Estimated by a model fitted to DFT

CuAu-I ordered InGaAs2 (space group P-4m2), C atom occupying an In site next to Nb substituting for In, an ordered alloy by surrogate HSE06 → binding energy (positive if they attract) (C_In(+1) + Nb_In(0) → C_In–Nb_In(+1)) 0.2 eV
crystalline InGaZnO4, with Ga and Zn ordered in rows, Fe_Ga-W_Ga complex by ML-HSE06 → binding energy of the pair in charge state +1 0.6 eV